Machine-learning estimates, not calculations

- β-Ga2O3 (C2/m), Sn on Ga's site next to interstitial N: ML-HSE06 binding energy (positive if they attract) (between neutral defects) 1.9 eV
- monoclinic HfO2, complex of substitutional lithium on the hafnium sublattice and tungsten replacing a hafnium atom: ML-HSE06 association energy for Li_Hf(-3) + W_Hf(-1) → Li_Hf–W_Hf(-4) -0.54 eV
- CuAu-type InGaAs2, nearest-neighbor pair of Zr at a Ga site and Li in place of one In atom, an ordered alloy: ML-HSE06 energy released by the reaction Li_In(-2) + Zr_Ga(+1) → Li_In–Zr_Ga(-1) 0.6 eV
- quartz-type GeO2, Fe interstitial beside an As atom occupying a Ge site: ML-estimated HSE06 neutral-state association energy 1.98 eV
- beta-Si3N4 (P63/m), Ge on Si's site next to S on N's site: surrogate HSE06 complex binding energy for total charge -3 0.4 eV
- monoclinic ZrO2, C interstitial immediately neighbouring F occupying one O site: surrogate HSE06 pair binding energy (F_O(+1) + C_i(+4) → F_O–C_i(+5)) -0.62 eV
- c-Si, B on Si's site next to Ba on Si's site: ML-HSE06 binding energy when E_F lies at mid-gap 1.09 eV
- Hf0.5Zr0.5O2 in hafnia's polar orthorhombic form, with Hf and Zr in alternate (001) planes, complex of La replacing a Hf atom and Lu at a Hf site: surrogate HSE06 neutral binding energy 0.72 eV
- zinc-blende ZnS (F-43m), Si on Zn's site next to interstitial vanadium (V, which isn't a vacancy): ML-estimated HSE pairing energy (Si_Zn⁺² + vanadium_i⁺² → (Si_Zn–vanadium_i)⁺⁴, positive if bound) -1.47 eV
- germanium, one Ge atom in an interstitial position in the first coordination shell of one Sn atom in place of a host Ge atom: estimated HSE06 binding energy evaluated at the conduction band's bottom 0.07 eV
- litharge-type SnO, single Cu atom replacing Sn next to the In-on-Sn substitution: estimated HSE06 binding energy when E_F lies at the conduction band's bottom -0.16 eV
- h-BN (P63/mmc), complex of a P_B substitution and interstitial O: ML-HSE06 equilibrium binding energy at the valence band's top 0.28 eV
- 4H-SiC, single N interstitial and the B_C substitutional defect side by side: ML-predicted HSE06 association energy for B_C(-1) + N_i(0) → B_C–N_i(-1) 0.47 eV
- A-La2O3, single Zn atom replacing La in the first coordination shell of a single S atom replacing O: ML-HSE06 neutral-state association energy 2.02 eV
- zinc-blende InP, Ca_In-Cd_In complex: estimated HSE06 binding energy, neutral complex from neutral partners 0.1 eV
- zinc-blende GaP, B_Ga substitution next to N at a P site: ML-HSE06 Fermi-level-dependent binding energy at the conduction band's bottom -0.13 eV
- bixbyite Y2O3, single F atom replacing O with Sc occupying one Y site as its nearest neighbour: surrogate HSE06 binding energy of the complex formed via F_O(+1) + Sc_Y(0) → F_O–Sc_Y(+1) 0.17 eV
- CaF2 (Fm-3m), Al on Ca's site next to Cd on Ca's site: ML-HSE06 pair binding energy at total charge -1 1.69 eV
- bixbyite In2O3 (Ia-3), S on O's site next to interstitial O: ML-estimated HSE06 binding energy (positive if they attract) (S_O(+2) + O_i(0) → S_O–O_i(+2)) 1.98 eV
- α-Al2O3 (R-3c), Sn-on-Al substitution directly beside Si substituting for Al: ML-estimated HSE06 binding energy for all-neutral constituents 2.65 eV
- rutile SnO2, Mg substituting for Sn beside a F atom occupying an O site: surrogate HSE06 neutral complex dissociation energy 3.07 eV
- zircon-type ZrSiO4, complex of Ta occupying one Si site and Al substituting for Si at nearest-neighbour separation: ML-HSE06 E_B (neutral) 5.14 eV
- ZB GaAs, Zr_Ga substitutional defect and Ga at a site normally held by As side by side: ML-HSE06 binding energy of the complex formed via Ga_As(0) + Zr_Ga(+1) → Ga_As–Zr_Ga(+1) 0.37 eV
- wurtzite ZnO (P63mc), Hf on Zn's site next to interstitial Cu: estimated HSE06 energy gain upon Hf_Zn(+2) + Cu_i(+1) → Hf_Zn–Cu_i(+3) -0.91 eV